ML-r2SCAN meta-GGA gives Al(SeH)Se in Pca2₁, no. 29 a total (electronic + ionic) dielectric constant of 6.52.
ML-HSE06+D3 gives AgBTe2 in I-42d a total (electronic + ionic) dielectric constant of 10.2.
ML-r2SCAN+U and HSE06 gives Ba₂CoI₃F₃ in P3m1, no. 156 a total (electronic + ionic) dielectric constant of 9.7.
ML-r2SCAN meta-GGA gives Rb₂Li₃B₅H₁₂Br₈ in Pca2₁, no. 29 a total (electronic + ionic) dielectric constant of 5.56.
ML-r2SCAN and r2SCAN+rVV10 gives BeCd₄Hg₄Te₉ in P4₂/nmc, no. 137 a total (electronic + ionic) dielectric constant of 15.5.
ML-r2SCAN meta-GGA gives Zr₂PdPtBi₂ in I-42d, no. 122 a total (electronic + ionic) dielectric constant of 24.7.
ML-HSEsol predicts that Be₃Zn₅Cd₂S₁₀ in I-42d, no. 122 has a total (electronic + ionic) dielectric constant of 8.3.
ML-r2SCAN and HSE06 gives Mg₅SrS₆ in C2/m, no. 12 a total (electronic + ionic) dielectric constant of 18.1.
ML-r2SCAN+U gives BiMnGeO₅ in Pbam, no. 55 a total (electronic + ionic) dielectric constant of 25.0.
ML-r2SCAN meta-GGA predicts that K7Ta(CrO4)6 in C2/c has a total (electronic + ionic) dielectric constant of 7.7.
ML-r2SCAN meta-GGA gives Na₂Pb₂(CO₃)₃ in Amm2, no. 38 a total (electronic + ionic) dielectric constant of 16.7.
ML-r2SCANh predicts that CaCuO(AsO4) in P422 has a total (electronic + ionic) dielectric constant of 9.1.
ML-r2SCAN meta-GGA predicts that Sr₂AlHfBO₇ in P2₁, no. 4 has a total (electronic + ionic) dielectric constant of 12.0.
ML-PBEsol+U predicts that BaYMg₂RuO₆ in Pmm2, no. 25 has a total (electronic + ionic) dielectric constant of 20.0.
ML-r2SCAN and r2SCAN+rVV10 gives CsBaPaO₄ in I4mm, no. 107 a total (electronic + ionic) dielectric constant of 17.4.
ML-r2SCAN meta-GGA gives Ba₃ZnRu₂O₉ in P-3m1, no. 164 a total (electronic + ionic) dielectric constant of 29.4.